# Estimates from a network trained on simulations for real and hypothetical materials

When substitutional Cr on the Zr site in Pb4ZrTi3O12 (space group I4mm) is calculated with ML-r2SCAN with HSE06 band edges (remark: further charges may be stable), the transition level above valence band (0/-1) is 1.19 eV.